Estimated by a model fitted to DFT

Crystal  Functional  Remark  Result
NdZn(110) (Pm$\bar{3}$m)/SrP(10$\bar{1}$0) (P$\bar{6}$2m)  ML-estimated r²SCAN+rVV10  this method failed a lab check: work of separation  interface separation energy 1.5 J/m²
HoS(100) (Fm$\bar{3}$m)/TiW(100) (Fd$\bar{3}$m) [bcc (100)]  ML-estimated r²SCAN+rVV10  -  interface separation energy 2.2 J/m²
Ru(10$\bar{1}$0) (P6$_{3}$/mmc)/TaB$_{2}$(0001) (P6/mmm)  ML-estimated r²SCAN+rVV10  -  interface separation energy 6.2 J/m²
Ta$_{5}$N$_{6}$(10$\bar{1}$0) (P6$_{3}$/mcm)/NaI(100) (Fm$\bar{3}$m)  ML-estimated r²SCAN+rVV10  this method failed a lab check: work of separation  interface separation energy 0.8 J/m²
BaO$_{2}$(001) (I4/mmm)/BiGaO$_{3}$(001) (Pcca)  ML-estimated r²SCAN+rVV10  -  interface separation energy 0.6 J/m²
Zr$_{2}$InN(0001) (P6$_{3}$/mmc)/V$_{3}$B$_{2}$(201) (P4/mbm)  ML-estimated r²SCAN+rVV10  -  interface separation energy 4.4 J/m²
W$_{5}$Si$_{3}$(101) (W5Si3 type)/Ti(0001) interface  ML-estimated r²SCAN+rVV10  this method has passed no lab check, and failed one on pairs that react  work of interfacial separation per unit area 4.9 J/m²
P4/mmm NbIr(101) on Pm-3m YPt3(100)  ML-estimated r²SCAN+rVV10  -  interface separation energy 4.7 J/m²
I4/m Ti4O5(001) on Fm-3m Rh(100)  ML-estimated r²SCAN+rVV10  -  interface separation energy 3.8 J/m²
C-terminated Ti$_{3}$AlC(111) (antiperovskite type)/Be(0001) interface  ML-estimated r²SCAN+rVV10  this method has passed no lab check, and failed one on pairs that react  work of interfacial separation per unit area 3.9 J/m²
I4/mmm Pt2Si(101) on P63/mmc NiSb(10-11)  ML-estimated r²SCAN+rVV10  -  interface separation energy 2.4 J/m²
BaS$_{3}$(001) (P$\bar{4}$2$_{1}$m)/LiCl(100) (Fm$\bar{3}$m)  ML-estimated r²SCAN+rVV10  -  interface separation energy 0.2 J/m²
TmNiSb(110) (F$\bar{4}$3m)/GaSb(110) (F$\bar{4}$3m)  ML-estimated r²SCAN+rVV10  -  interface separation energy 1.9 J/m²
Pm-3m MgAg(110) on I41md TaAs(103)  ML-estimated r²SCAN+rVV10  -  interface separation energy 1.6 J/m²
TiSi(001) (Pnma)/ZnSe(110) (F$\bar{4}$3m)  ML-estimated r²SCAN+rVV10  this method failed a lab check: work of separation  interface separation energy 0.8 J/m²
Fm-3m Pb(111) on P63/mmc La(0001)  ML-estimated r²SCAN+rVV10  -  interface separation energy 1.7 J/m²